Estimates for ideal, clean interfaces

Sc(0001) on Sr-ended SrHfO3(010) (orthorhombic perovskite structure)
functional: ML-r²SCAN+rVV10
remark: this method failed a lab check: a work of adhesion's change between two substrates
interfacial work of separation: 1.44 J/m^2

Pd(111) on LaB6(111) (calcium hexaboride structure)
functional: ML-r²SCAN+rVV10
remark: this method has passed no lab check, and failed one on pairs that react
interfacial work of separation: 2.96 J/m^2

Pm-3n V3Sb(110) on P43212 ZnP2(001)
functional: ML-r²SCAN+rVV10
remark: this method failed a lab check: work of separation
interfacial work of separation: 3.65 J/m^2

I4/mmm Gd2BiO2(103) on Ibam Ti6Ge5(011)
functional: ML-r²SCAN+rVV10
interfacial work of separation: 2.26 J/m^2